A fitted model's guesses for materials that may not exist (not calculations)

[ML-r2SCAN] Cr3Si [Pm-3n], (100) surface: specific surface energy = 2.44 J/m^2
[ML-r2SCAN] PuMnSi2 [Cm]: predicted electronic band gap = 0.00 eV
[ML-r2SCAN+rVV10 with HSE06 band edges] SiO₂(111) (α-cristobalite structure) covered by Al(111): n-type Schottky barrier height = 4.07 eV
[ML-r2SCAN] amorphous Ge35In14Se27Te24 (remark: a learned potential made the glass): εs = 26.7
[ML-r2SCAN+U] MoTi3Sb2(GeO4)6 [P1]: enthalpy of formation = -2.15 eV atom⁻¹
[ML-r2SCAN] TiSn2O6 [P42/mnm], (211) surface: specific surface energy = 1.39 J/m^2
[ML-r2SCAN+rVV10 with HSE06 band edges] ML SnSe₂ supported on NbN(100) (remark: this method failed a lab check): n-type Schottky barrier height = 0.02 eV
[ML-r2SCAN+rVV10] Cs₈ZnSiSn₃Hg₃Te₁₆ [I4̄2m]: effective mass of electrons = 0.43 m₀
[ML-r2SCAN] LaPdPtGa [P3̄m1], (101̄1) slab: E_vac − EF = 3.27 eV
[ML-r2SCAN] La₂Ta₃Nb₃O₁₈ [I4]: mh = 4.1 m₀
[ML-r2SCAN+rVV10] C-terminated MoC(0001) (tungsten carbide type) covered by CuAu(101) (remark: this method failed a lab check): separation work = 3.38 J/m^2
[ML-HSE06 with spin–orbit coupling] junction between GaAsSb (Sb fraction 0.1875) and Al₀.₃₇₅Ga₀.₆₂₅P₀.₅Sb₀.₅, pseudomorphic on Al₀.₄₃₇₅Ga₀.₅₆₂₅P(001) (remark: this method failed a lab check): conduction band offset of Al₀.₃₇₅Ga₀.₆₂₅P₀.₅Sb₀.₅ with respect to GaAs₀.₈₁₂₅Sb₀.₁₈₇₅ = -0.24 eV
[ML-HSE06] Cs2PdH6 [Fm-3m], (331) surface, from the bulk band edges: VBM depth below vacuum = 5.93 eV
[ML-r2SCAN] TaNb12Y3 [Pmmm], (114) surface: E_vac − EF = 3.71 eV
[ML-r2SCAN] LaCu4Pt2 [R-3m], (01-15) surface: specific surface energy = 1.30 J/m^2
[ML-r2SCAN] Pd₂In₂Al [P3̄m1]: predicted electronic band gap = 0.00 eV
[ML-r2SCAN] Zn3BeSe4 [P1], (211) surface: VBM depth below vacuum = 6.05 eV
[ML-r2SCAN+rVV10] a-(Al₂O₃)₀.₃₄₂(SrO)₀.₄₃(SiO₂)₀.₂₂₈ (remark: a learned potential made the glass): ΔEf = -3.24 eV atom⁻¹
[an ML model of a learned potential] amorphous As57Al43 oxynitride with 8% N: mass per unit volume = 3.47 g/cc
[ML-HSE06] CsRbPtTe2 [Imm2]: predicted electronic band gap = 1.64 eV
[ML-r2SCAN+rVV10] a-(In₂O₃)₀.₂₄₁(GeO₂)₀.₄₂₆(Ga₂O₃)₀.₁₇₇(ZnO)₀.₁₅₆ (remark: a learned potential made the glass): density (d) = 5.60 g/cc
[an ML model of a dielectric-dependent hybrid with spin–orbit coupling] LaInO3/BaZr0.75Hf0.25O3 on LSAT(001) (remark: this method failed a lab check): valence band offset of LaInO₃ with respect to BaZr₀.₇₅Hf₀.₂₅O₃ = 0.61 eV
[ML-HSE06 with spin–orbit coupling] In0.1875Ga0.8125P/In0.25Ga0.75As on GaAs(001) (remark: this method failed a lab check): conduction band offset of In₀.₂₅Ga₀.₇₅As with respect to In₀.₁₈₇₅Ga₀.₈₁₂₅P = -0.45 eV
[ML-HSE06] K₃SnSClF₄ [I4mm]: predicted electronic band gap = 3.79 eV
[ML-r2SCAN] a-HfO₀.₃₈N₁.₀₈ (remark: a learned potential made the glass): εs = 26.3
[ML-HSE06 with spin–orbit coupling] junction between InSb and InGaSb (In fraction 0.875), pseudomorphic on InAs₀.₁₈₇₅Sb₀.₈₁₂₅(001) (remark: this method failed a lab check): valence band offset of InSb with respect to In₀.₈₇₅Ga₀.₁₂₅Sb = 0.03 eV
[ML-r2SCAN+rVV10 with HSE06 band edges] P-43n Ag3PO4(110) on I-42d CuGaS2(101): valence band offset of Ag₃PO₄ with respect to CuGaS₂ = -0.74 eV
[ML-r2SCAN] Nb₄AuC₂Sb [P6̄m2], (101̄2) slab: specific surface energy = 1.79 J/m^2
[ML-r2SCAN with HSE06's shift] amorphous P47Zr27Al26 oxide (remark: a learned potential made the glass; this method failed a lab check): predicted band gap energy by the Tauc method = 5.81 eV
[ML-r2SCAN] Nb₅V₆CrFe₃ [P3m1]: rigidity modulus = 77 GPa
[ML-r2SCAN+rVV10 with HSE06 band edges] PtSn(101̄1) (P6₃/mmc) on top of Si₂N₂O(110) (Cmc2₁), coincidence cell 2 (remark: this method failed a lab check): n-type Schottky barrier height = 4.36 eV
[ML-HSE06] SrMg₂Ga₂N₄ [P4/m], N self-interstitial (remark: further charges may be stable): charge-state transition level (0/1−) referenced to the VBM = 1.88 eV